{"compound": "In0.375Ga0.625P/In0.625Ga0.375P on InP(110)", "method": "ML-HSE06 + spin-orbit coupling", "predicted energy gap of In0.375Ga0.625P [eV]": 0.98}
{"compound": "monoclinic Ba3Ra3Sn4O14", "space_group": "Cc, #9", "method": "ML-r2SCAN meta-GGA", "ν of the strongest IR band [cm⁻¹]": 268}
{"compound": "tetragonal Rb7O2BrCl2", "space_group": "I4/mmm, #139", "method": "ML-r2SCAN+rVV10", "predicted smallest direct gap [eV]": 0.93}
{"compound": "tetragonal Mn7MgN2", "space_group": "P4/mmm, #123", "method": "ML-r2SCAN meta-GGA", "density of states at the Fermi level [per eV per atom]": 0.379}